Formula, Space group, Functional, Predicted bandgap [eV]
PuAm6Np2O18, No. 164, ML-r²SCAN, 0.00
ordered Mg0.5Zn0.5Al, No. 186, ML-r²SCAN, 0.00
Ta2CoZr, No. 11, ML-r²SCAN, 0.00
Cs3Hf2Sc3Se6O28, No. 2, ML-r²SCAN, 4.67